Crystal; Method; Remark; Material density [g/cm³]
36.1La2O3·49HfO2·15TiO2 glass; ML-r2SCAN+rVV10; a learned potential made the glass; 7.1
Si4Sb14Se82 glass; ML-r2SCAN+rVV10; a learned potential made the glass; 4.5
78.9SiO2·11.1Al2O3·10SrO glass; ML-r2SCAN+rVV10; a learned potential made the glass; 2.6
17.6In2O3·31.8ZnO·28.2SiO2·22.4HfO2 glass; ML-r2SCAN+rVV10; a learned potential made the glass; 6.0
amorphous Ta66Fe22Pb12 oxide; ML-r2SCAN+rVV10; a learned potential made the glass; 7.4
79.4HfO2·14.8ZrO2·5.8La2O3 glass; ML-r2SCAN+rVV10; a learned potential made the glass; 8.5
amorphous Si19Ge14P52Se15; ML-r2SCAN+rVV10; a learned potential made the glass; 3.2
amorphous Al91Ca9 oxynitride with 20% N; ML-r2SCAN+rVV10; a learned potential made the glass; 3.1